# Output of a DFT surrogate for possibly hypothetical materials (not first-principles results)

N_S in Zn4P6N12S (space group No. 217) was studied in ML-r2SCAN with HSE06 band edges (remark: further charges may be stable), where its (0/−) CTL above the VBM equals 1.40 eV. Within ML-r2SCAN with HSE06 band edges, S_F in BaF2 (space group No. 62) (remark: further charges may be stable) is found to have a (0/−) CTL above the VBM of 4.34 eV.